Surrogate-model predictions

According to ML-estimated r²SCAN+rVV10, P-3m1 Sb2Te(0001) on F-43m AlP(110) (remark: this method failed a lab check: work of separation) has a work of separation of 0.41 J/m². At the ML-estimated r²SCAN+rVV10 level, Fm-3m Al(110) on P63/mcm Y5Si3(10-10) shows a work of separation of 2.18 J/m². At the ML-estimated r²SCAN+rVV10 level, rhombohedral Ni3S2(01-12)/rhombohedral KYS2(0001) (remark: this method failed a lab check: work of separation) shows a work of separation of 0.46 J/m². According to ML-estimated r²SCAN+rVV10, cubic ZrC(100)/cubic Rb3AuO(100) (remark: this method failed a lab check: work of separation) has a work of separation of 0.73 J/m². At the ML-estimated r²SCAN+rVV10 level, Rh(111) on ReO3(110) (rhenium trioxide structure) (remark: this method has passed no lab check, and failed one on pairs that react) shows a work of separation of 0.88 J/m². At the ML-estimated r²SCAN+rVV10 level, Sr(001) on SiO2(100) (rutile structure) (remark: this method failed a lab check: a work of adhesion's change between two substrates) shows a work of separation of 0.87 J/m². According to ML-estimated r²SCAN+rVV10, tetragonal Pt3Ge(112)/orthorhombic LaGaO3(001) (remark: this method failed a lab check: work of separation) has a work of separation of 1.43 J/m². At the ML-estimated r²SCAN+rVV10 level, the Cr(110)/LaOCl(001) (matlockite structure) interface (remark: this method failed a lab check: a work of adhesion's change between two substrates) shows a work of separation of 0.74 J/m². At the ML-estimated r²SCAN+rVV10 level, orthorhombic Ni2Si(101)/orthorhombic V6Si5(011) shows a work of separation of 3.93 J/m². At the ML-estimated r²SCAN+rVV10 level, the Mo(110)/LaInO3(001) (orthorhombic perovskite structure) interface (remark: this method failed a lab check: a work of adhesion's change between two substrates) shows a work of separation of 2.58 J/m². At the ML-estimated r²SCAN+rVV10 level, cubic ZrRu(110)/tetragonal Mo2N(001) shows a work of separation of 3.79 J/m². According to ML-estimated r²SCAN+rVV10, hexagonal Cr2AlC(10-10)/hexagonal AuSn(0001) has a work of separation of 1.85 J/m². At the ML-estimated r²SCAN+rVV10 level, cubic Bi2Ir2O7(110)/rhombohedral CaCN2(01-12) (remark: this method failed a lab check: work of separation) shows a work of separation of 1.25 J/m². At the ML-estimated r²SCAN+rVV10 level, orthorhombic Sn2S3(001)/orthorhombic Si2CN4(100) shows a work of separation of 0.64 J/m². At the ML-estimated r²SCAN+rVV10 level, hexagonal Ru7B3(0001)/cubic Li(111) shows a work of separation of 3.3 J/m². According to ML-estimated r²SCAN+rVV10, the Co(0001)/VC(110) (rock salt structure) interface (remark: this method has passed no lab check, and failed one on pairs that react) has a work of separation of 4.72 J/m². At the ML-estimated r²SCAN+rVV10 level, tetragonal FePd(001)/orthorhombic In4Te3(010) (remark: this method failed a lab check: work of separation) shows a work of separation of 1.18 J/m². According to ML-estimated r²SCAN+rVV10, cubic Co(111)/cubic ZnS(110) (remark: this method failed a lab check: work of separation) has a work of separation of 1.56 J/m². According to ML-estimated r²SCAN+rVV10, cubic PtAl(111)/rhombohedral ZrCl2(0001) (remark: this method failed a lab check: work of separation) has a work of separation of 0.37 J/m². At the ML-estimated r²SCAN+rVV10 level, CuAu(101) on ReO3(110) (rhenium trioxide structure) (remark: this method has passed no lab check, and failed one on pairs that react) shows a work of separation of 0.56 J/m². According to ML-estimated r²SCAN+rVV10, cubic Ta(110)/tetragonal Hf2Ge(112) has a work of separation of 3.91 J/m². At the ML-estimated r²SCAN+rVV10 level, the Ni(111)/Sr2TiO4(001) (K2NiF4 structure) interface (remark: this method failed a lab check: a work of adhesion's change between two substrates) shows a work of separation of 1.17 J/m². At the ML-estimated r²SCAN+rVV10 level, P-6m2 TaN(11-20) on P42/mnm MgF2(100) (remark: this method failed a lab check: work of separation) shows a work of separation of 0.73 J/m². At the ML-estimated r²SCAN+rVV10 level, orthorhombic In4Se3(010)/orthorhombic AgCuS(010) shows a work of separation of 0.41 J/m². At the ML-estimated r²SCAN+rVV10 level, P63/mmc Co(0001) on C2/c CaAl4O7(100) (remark: this method failed a lab check: work of separation) shows a work of separation of 0.78 J/m². According to ML-estimated r²SCAN+rVV10, cubic Ni(111)/hexagonal AuSn(0001) has a work of separation of 2.73 J/m². According to ML-estimated r²SCAN+rVV10, Cmcm AgCuS(100) on P42/mnm SnO2(110) has a work of separation of 0.85 J/m². At the ML-estimated r²SCAN+rVV10 level, Pm-3n V3Sb(111) on P-3m1 Sc2C(0001) shows a work of separation of 2.71 J/m². At the ML-estimated r²SCAN+rVV10 level, tetragonal MnIr(101)/rhombohedral InSe(0001) (remark: this method failed a lab check: work of separation) shows a work of separation of 1.02 J/m². According to ML-estimated r²SCAN+rVV10, rhombohedral Bi3Se4(0001)/rhombohedral NiS(11-20) has a work of separation of 0.5 J/m². According to ML-estimated r²SCAN+rVV10, P42/mnm IrO2(100) on P42/m PdS(101) (remark: this method failed a lab check: work of separation) has a work of separation of 1.61 J/m². At the ML-estimated r²SCAN+rVV10 level, tetragonal AgTcO4(001)/tetragonal RbAlF4(001) shows a work of separation of 0.18 J/m².